{"compound": "monoclinic LiRbSe₃Si", "space_group": "No. 15", "method": "ML-r2SCAN + spin-orbit coupling", "coefficient α of the linear-in-k spin splitting in the conduction band [eV Å]": 0.0000}
{"compound": "rhombohedral AgBa₂N", "space_group": "No. 166", "method": "ML-r2SCAN + spin-orbit coupling", "coefficient α of the linear-in-k spin splitting in the conduction band [eV Å]": 0.0000}
{"compound": "cubic F₆InTl₃", "space_group": "No. 225", "method": "ML-r2SCAN + spin-orbit coupling", "coefficient α of the linear-in-k spin splitting in the conduction band [eV Å]": 0.0000}
{"compound": "monoclinic Bi₂S₄Sn", "space_group": "No. 12", "method": "ML-r2SCAN + spin-orbit coupling", "coefficient α of the linear-in-k spin splitting in the conduction band [eV Å]": 0.0000}
{"compound": "CaSn2MoO8", "space_group": "Cmmm", "method": "ML-r2SCAN + spin-orbit coupling", "coefficient α of the linear-in-k spin splitting in the conduction band [eV Å]": 0.0000}
{"compound": "orthorhombic O₅Sb₂", "space_group": "No. 59", "method": "ML-r2SCAN + spin-orbit coupling", "coefficient α of the linear-in-k spin splitting in the conduction band [eV Å]": 0.0000}
{"compound": "monoclinic InN₁₁P₆", "space_group": "No. 12", "method": "ML-r2SCAN + spin-orbit coupling", "coefficient α of the linear-in-k spin splitting in the conduction band [eV Å]": 0.0000}
{"compound": "tetragonal CaHfO₈SeZn₂", "space_group": "No. 95", "method": "ML-r2SCAN + spin-orbit coupling", "coefficient α of the linear-in-k spin splitting in the conduction band [eV Å]": 0.0590}
{"compound": "Ga4SeS5", "space_group": "Cmc21", "method": "ML-r2SCAN + spin-orbit coupling", "coefficient α of the linear-in-k spin splitting in the conduction band [eV Å]": 0.0932}
{"compound": "monoclinic Nb₂P₂Rb₂S₁₁", "space_group": "No. 11", "method": "ML-r2SCAN + spin-orbit coupling", "coefficient α of the linear-in-k spin splitting in the conduction band [eV Å]": 0.0000}
{"compound": "rhombohedral Br₈Ge₃Ni", "space_group": "No. 166", "method": "ML-r2SCAN + spin-orbit coupling", "coefficient α of the linear-in-k spin splitting in the conduction band [eV Å]": 0.0000}
{"compound": "Te2H4CdN8O2", "space_group": "P-1", "method": "ML-r2SCAN + spin-orbit coupling", "coefficient α of the linear-in-k spin splitting in the conduction band [eV Å]": 0.0000}
{"compound": "rhombohedral AgO₁₂P₃Pt₂", "space_group": "No. 167", "method": "ML-r2SCAN + spin-orbit coupling", "coefficient α of the linear-in-k spin splitting in the conduction band [eV Å]": 0.0000}
{"compound": "rhombohedral BiInO₃", "space_group": "No. 148", "method": "ML-r2SCAN + spin-orbit coupling", "coefficient α of the linear-in-k spin splitting in the conduction band [eV Å]": 0.0000}
{"compound": "monoclinic Ge₂Na₃O₆Pa", "space_group": "No. 12", "method": "ML-r2SCAN + spin-orbit coupling", "coefficient α of the linear-in-k spin splitting in the conduction band [eV Å]": 0.0000}
{"compound": "orthorhombic CsF₄Tl", "space_group": "No. 57", "method": "ML-r2SCAN + spin-orbit coupling", "coefficient α of the linear-in-k spin splitting in the conduction band [eV Å]": 0.0000}
{"compound": "PdPt4C8O7", "space_group": "P-1", "method": "ML-r2SCAN + spin-orbit coupling", "coefficient α of the linear-in-k spin splitting in the conduction band [eV Å]": 0.0000}
{"compound": "monoclinic Ba₂O₈Te₃", "space_group": "No. 15", "method": "ML-r2SCAN + spin-orbit coupling", "coefficient α of the linear-in-k spin splitting in the conduction band [eV Å]": 0.0000}
{"compound": "triclinic CaMg₂SrTe₄", "space_group": "No. 1", "method": "ML-r2SCAN + spin-orbit coupling", "coefficient α of the linear-in-k spin splitting in the conduction band [eV Å]": 0.0882}
{"compound": "trigonal AlBaHSn", "space_group": "No. 156", "method": "ML-r2SCAN + spin-orbit coupling", "coefficient α of the linear-in-k spin splitting in the conduction band [eV Å]": 0.2694}
{"compound": "triclinic Al₂Cu₂Na₂S₅Se₂", "space_group": "No. 2", "method": "ML-r2SCAN + spin-orbit coupling", "coefficient α of the linear-in-k spin splitting in the conduction band [eV Å]": 0.0000}
{"compound": "RaY2Se2S3", "space_group": "P2", "method": "ML-r2SCAN + spin-orbit coupling", "coefficient α of the linear-in-k spin splitting in the conduction band [eV Å]": 0.0779}
{"compound": "RbFO4", "space_group": "Pnma", "method": "ML-r2SCAN + spin-orbit coupling", "coefficient α of the linear-in-k spin splitting in the conduction band [eV Å]": 0.0000}
{"compound": "orthorhombic CaO₁₅Sn₄W₃", "space_group": "No. 62", "method": "ML-r2SCAN + spin-orbit coupling", "coefficient α of the linear-in-k spin splitting in the conduction band [eV Å]": 0.0000}
{"compound": "CsRbSiSeO2", "space_group": "C2/m", "method": "ML-r2SCAN + spin-orbit coupling", "coefficient α of the linear-in-k spin splitting in the conduction band [eV Å]": 0.0000}
{"compound": "C3H4N9O3Cs", "space_group": "P-1", "method": "ML-r2SCAN + spin-orbit coupling", "coefficient α of the linear-in-k spin splitting in the conduction band [eV Å]": 0.0000}
{"compound": "CaY2BeO5", "space_group": "P21/c", "method": "ML-r2SCAN + spin-orbit coupling", "coefficient α of the linear-in-k spin splitting in the conduction band [eV Å]": 0.0000}
{"compound": "cubic CuO₆Sr₂U", "space_group": "No. 225", "method": "ML-r2SCAN + spin-orbit coupling", "coefficient α of the linear-in-k spin splitting in the conduction band [eV Å]": 0.0000}
{"compound": "monoclinic FInO₄Se", "space_group": "No. 12", "method": "ML-r2SCAN + spin-orbit coupling", "coefficient α of the linear-in-k spin splitting in the conduction band [eV Å]": 0.0000}
{"compound": "ZnGeF4", "space_group": "I-4", "method": "ML-r2SCAN + spin-orbit coupling", "coefficient α of the linear-in-k spin splitting in the conduction band [eV Å]": 0.0767}
{"compound": "triclinic C₈H₂₀AlNO", "space_group": "No. 2", "method": "ML-r2SCAN + spin-orbit coupling", "coefficient α of the linear-in-k spin splitting in the conduction band [eV Å]": 0.0000}